This document contains no calculations or measurements, only machine-learned estimates of what each named method would give. Some random noise has been added.

In the ML-estimated r2SCAN description of an interface holding Cl at an areal density of 2.8 nm^-2 between Sn(100) and SnO2(101) (rutile structure) (remark: not checked against measurements), the work of adhesion (energy per area to part the interface into relaxed surfaces, leaving the impurity where the energy is lower) is 0.8 J/m2.
Based on ML-estimated r2SCAN+rVV10, the work of separation (relaxed separated slabs minus the joined interface, per unit area, with the impurity on its preferred side) for Cr(110) on Ta-ended TaN(0001) (tungsten carbide structure) with B at 13.5 atoms per nm² trapped beneath the film (remark: this method has passed no lab check, and failed one on pairs that react) is estimated at 4.78 J/m².
For Co(0001) on α-cristobalite-type SiO2(101) with 8.6 atoms of C per square nanometre trapped beneath the film (remark: not checked against measurements), the work of separation (relaxed, with the impurity staying on whichever surface gives the lower energy) expected from ML-estimated r2SCAN is 0.1 J/m2.
If you need the separation energy per unit area (after relaxation, impurity kept on the side that minimizes the energy) for an overlayer of CuAu(101) on TaN(110) (rock salt structure) with 2.4 H atoms per square nanometre at the buried interface (remark: this method has passed no lab check, and failed one on pairs that react), ML-estimated r2SCAN+rVV10 gives 2.1 J/m².
The ML-estimated r2SCAN data give the film-substrate work of separation (including relaxation, with the impurity remaining on the surface where it is more stable) for a film of Ga(010) on Y2O3(110) (bixbyite structure) with a sheet density of 1.1e15 H atoms per cm² at the interface (remark: not checked against measurements) as about 0.6 J/m².
With exchange and correlation described by ML-estimated r2SCAN+rVV10, the work of separation (relaxed, with the impurity staying on whichever surface gives the lower energy) for a layer of Ag(001) on a substrate of IrO2(101) (rutile structure) with 12.2 atoms/nm² of H sandwiched between them (remark: this method has passed no lab check, and failed one on pairs that react) is 0.8 J/m².
The table lists the ML-estimated r2SCAN+rVV10 relaxed separation work for the Cd(0001)-on-V-ended SrVO3(001) (cubic perovskite structure) interface carrying Cl at a dose of 1.3e15 cm^-2 (remark: this method has passed no lab check, and failed one on pairs that react) as 1.1 J/m2.
With exchange and correlation described by ML-estimated r2SCAN, the relaxed separation work for La2SiO5(-101) (X1 oxyorthosilicate structure) covered first with 5.5e14 H atoms per square centimetre and then with Re(0001) (remark: not checked against measurements) is 0.8 J/m².
This section concerns the CuZn(110)-on-WSi2(001) (molybdenum disilicide structure) interface carrying Cr at a dose of 1.1e15 cm^-2 (remark: this method has passed no lab check, and failed one on pairs that react), whose relaxed interfacial work of separation in ML-estimated r2SCAN+rVV10 is 3.89 J/m2.
The predicted work of separation for Al-ended V2AlC(0001) (211 MAX structure) coated with Ca(111), with H impurities at 8.6e14 cm⁻² at the boundary (remark: not checked against measurements), using ML-estimated r2SCAN, is about 1.1 J/m².
